Surrogate-model predictions

When Bi2Ir2O7 (111) (Fd-3m)/Al (111) (Fm-3m) is calculated with surrogate r2SCAN+rVV10, the work of separation is 3.08 J/m².
We ran surrogate r2SCAN+rVV10 on P63/mmc K3Bi(0001) on P-3m1 La2O2S(0001) and found that its work of separation is 0.29 J/m².
When Hf (10-11) (P6_3/mmc)/MgPd (110) (Pm-3m) is calculated with surrogate r2SCAN+rVV10, the work of separation is 3.09 J/m².
When Ti2N (111) (P4_2/mnm)/LaMg (100) (Pm-3m) is calculated with surrogate r2SCAN+rVV10, the work of separation is 2.19 J/m².
We ran surrogate r2SCAN+rVV10 on Hf3AlN (010) (Cmcm)/RbCaF3 (100) (Pm-3m) (remark: this method failed a lab check: work of separation) and found that its work of separation is 1.17 J/m².
When ZnS (0001)A (P6_3mc) [4H polytype]/NaErS2 (0001) (R-3m) is calculated with surrogate r2SCAN+rVV10, the work of separation is 0.45 J/m².
We ran surrogate r2SCAN+rVV10 on Ga2O3 (01-12) (R-3c)/ZnPtF6 (01-12) (R-3) and found that its work of separation is 0.78 J/m².
When AlInAs2 (112) (P-4m2) [zincblende (110)]/BiInO3 (100) (Pna2_1) is calculated with surrogate r2SCAN+rVV10, the work of separation is 1.51 J/m².
We ran surrogate r2SCAN+rVV10 on SrNbO3 (101) (Pnma)/MgO (100) (Fm-3m) (remark: this method failed a lab check: work of separation) and found that its work of separation is 2.07 J/m².
When Sr (0001) (P6_3/mmc)/PrH2 (111) (Fm-3m) is calculated with surrogate r2SCAN+rVV10, the work of separation is 0.79 J/m².
When Ti3O (0001) (P-31c)/RuAl (100) (Pm-3m) is calculated with surrogate r2SCAN+rVV10, the work of separation is 6.54 J/m².
We ran surrogate r2SCAN+rVV10 on Fm-3m Pt(110) on P63/mmc ZrNi3(10-10) and found that its work of separation is 4.99 J/m².
When FeNi3 (111) (Pm-3m)/MoS2 (0001) (P6_3/mmc) is calculated with surrogate r2SCAN+rVV10 (remark: this method failed a lab check: work of separation), the work of separation is 1.46 J/m².
When ScSi (010) (Cmcm)/WTe2 (001) (Pmn2_1) is calculated with surrogate r2SCAN+rVV10, the work of separation is 1.02 J/m².
When Ta6S (10-1) (C2/c)/CdS (110) (F-43m) is calculated with surrogate r2SCAN+rVV10 (remark: this method failed a lab check: work of separation), the work of separation is 1.76 J/m².
We ran surrogate r2SCAN+rVV10 on Y2BiO2 (001) (I4/mmm)/TaP (103) (I4_1md) and found that its work of separation is 2.56 J/m².
We ran surrogate r2SCAN+rVV10 on LuS (100) (Fm-3m)/TmTl (100) (Pm-3m) and found that its work of separation is 2.08 J/m².
We ran surrogate r2SCAN+rVV10 on the Al-ended Nb2AlC (0001)–Zr (0001) interface (remark: this method has passed no lab check, and failed one on pairs that react) and found that its work of separation is 3.67 J/m².
We ran surrogate r2SCAN+rVV10 on HfRu (111) (Pm-3m)/NaHoS2 (0001) (R-3m) (remark: this method failed a lab check: work of separation) and found that its work of separation is 1.64 J/m².
We ran surrogate r2SCAN+rVV10 on Pb3O4 (110) (Pbam)/Th3N4 (0001) (R-3m) and found that its work of separation is 1.07 J/m².
When Rh (100) (Fm-3m)/CoB (001) (Pnma) is calculated with surrogate r2SCAN+rVV10, the work of separation is 5.24 J/m².
When Ta2B (001) (I4/mcm)/TiIr3 (100) (Pm-3m) is calculated with surrogate r2SCAN+rVV10, the work of separation is 6.14 J/m².
We ran surrogate r2SCAN+rVV10 on BAs (110) (F-43m)/Ag2SO4 (011) (Fddd) and found that its work of separation is 1.19 J/m².
We ran surrogate r2SCAN+rVV10 on TiO2 (101) (I4_1/amd)/RbDyO2 (10-14) (R-3m) and found that its work of separation is 1.07 J/m².
We ran surrogate r2SCAN+rVV10 on Tb2O2Te (103) (I4/mmm)/InGaAs2 (112) (P-4m2) [zincblende (110)] and found that its work of separation is 0.72 J/m².
We ran surrogate r2SCAN+rVV10 on the MoB (112)–Re (0001) interface (remark: this method has passed no lab check, and failed one on pairs that react) and found that its work of separation is 4.93 J/m².
When R-3c Ti2O3(0001) on I4/mmm Pa(110) is calculated with surrogate r2SCAN+rVV10, the work of separation is 3.39 J/m².
We ran surrogate r2SCAN+rVV10 on Fd-3m Fe3O4(111) on Pnma SrCaGe(100) (remark: this method failed a lab check: work of separation) and found that its work of separation is 2.21 J/m².
When InAs (110) (F-43m)/ScPdSb (110) (F-43m) is calculated with surrogate r2SCAN+rVV10, the work of separation is 1.78 J/m².
We ran surrogate r2SCAN+rVV10 on GdScO3 (001) (Pnma)/Nd2O2Se (01-11) (P-3m1) and found that its work of separation is 1.31 J/m².
We ran surrogate r2SCAN+rVV10 on Na (111) (Im-3m)/Co2Si (001) (Pnma) and found that its work of separation is 1.46 J/m².
When Co2AlSi2 (11-20) (P-3m1)/IrSb3 (110) (Im-3) is calculated with surrogate r2SCAN+rVV10 (remark: this method failed a lab check: work of separation), the work of separation is 2.16 J/m².